Learned estimates of DFT results for possibly hypothetical materials.

We ran ML-r²SCAN on tetragonal Ag2AlCu4Si3 in P-4m2 and found that its bulk modulus B is 127 GPa.

We ran ML-r2SCAN+rVV10 on monoclinic Ca2HgSe3 in Cc and found that its bulk modulus B is 37 GPa.

We ran ML-r²SCAN on CeIr2Ge2 in P4/nmm and found that its bulk modulus B is 166 GPa.

We ran ML-r2SCAN+rVV10 on trigonal CoSb2Te5 in P3 and found that its bulk modulus B is 31 GPa.

We ran ML-r²SCAN on tetragonal Ge2MgSm2 in P4/mbm and found that its bulk modulus B is 75 GPa.

When triclinic As7Au4Ge in P1 is calculated with ML-r²SCAN, the bulk modulus B is 56 GPa.

We ran ML-r²SCAN on monoclinic Al4Ba5F2O10 in C2/c and found that its bulk modulus B is 80 GPa.

We ran ML-r²SCAN on Y3AcC2S2 in P3m1 and found that its bulk modulus B is 99 GPa.

When tetragonal Ir2Mg3MoP3Si15 in P4/mmm is calculated with ML-r²SCAN, the bulk modulus B is 119 GPa.

When monoclinic ordered Mn2Cd0.5Zn0.5GeO4 in P2/c is calculated with ML-r²SCAN, the bulk modulus B is 105 GPa.

When monoclinic GeHInSr in C2/m is calculated with ML-r2SCAN+rVV10, the bulk modulus B is 44 GPa.

When orthorhombic BaCa6Hf5Hg3Sr5 in Immm is calculated with ML-PBEsol, the bulk modulus B is 26 GPa.

When TaRu8Si7 in Pbcm is calculated with ML-r²SCAN, the bulk modulus B is 259 GPa.

When Ba4LuPt3O12 in C2/m is calculated with ML-r2SCAN+U, the bulk modulus B is 113 GPa.

We ran ML-r2SCAN+rVV10 on Be2GeO4 in R-3 and found that its bulk modulus B is 179 GPa.

We ran ML-r2SCAN+U on rhombohedral FeO2Zn in R3 and found that its bulk modulus B is 128 GPa.